Calculated results with some random noise added

approximate HSE06 predicts that Hf on the Y site neighboring the Y vacancy in cubic Y2O3 (space group Ia-3) has an association energy (energy cost of separating the pair) for neutral defects of 3.14 eV. approximate HSE06 gives Sc on the Hf site neighboring Sr on the Hf site in polar orthorhombic HfO2 (space group Pca21) an association energy (energy cost of separating the pair) for neutral defects of 0.96 eV. approximate HSE06 predicts that Si on La's site next to interstitial H in hexagonal La2O3 (space group P-3m1) has an association energy (energy cost of separating the pair) for Fermi level at the conduction band minimum of 0.36 eV. approximate HSE06 predicts that a substitutional Ge dopant neighboring N at an interstitial site in c-Si has an association energy (energy cost of separating the pair) for neutral defects of 0.02 eV.